Neural-network predictions for real and hypothetical materials:

ML-HSE06 + SOC predicts that AlAs0.3125Sb0.6875/In0.0625Al0.9375As0.0625P0.1875Sb0.75 on InAs(001) (remark: this method failed a lab check) has a CBM of In0.0625Al0.9375As0.0625P0.1875Sb0.75 relative to AlAs0.3125Sb0.6875 of -0.03 eV.

ML-r2SCAN+rVV10 gives a bilayer of HfTeS (remark: this method failed a lab check) a work of separation W_sep of 0.278 J/m^2.

ML-r2SCAN predicts that TlAgV2O6 (C2/c) has an ε(0) of 12.5.

ML-r2SCAN+rVV10 gives amorphous (WO3)0.622(SiO2)0.342(Ga2O3)0.036 (remark: a learned potential made the glass) a Young's modulus of 39.7 GPa.

ML-r2SCAN gives Sr7Al9ZnAg2 (Cmmm) a ħω_p of 2.50 eV.

ML-evGW0 predicts that Ba5As2O2 (P4/mmm) has a predicted band gap of 1.42 eV.

ML-HSE06 + SOC predicts that the AlGaSb (Al fraction 0.5625)/In0.4375Ga0.5625As0.75Sb0.25 interface on InP(001) (remark: this method failed a lab check) has a VBM of Al0.5625Ga0.4375Sb relative to In0.4375Ga0.5625As0.75Sb0.25 of 0.32 eV.

ML-r2SCAN predicts that Ca2InSbO6 (C2/m) has an electronic dielectric permittivity εel (r2SCAN meta-GGA) of 3.85.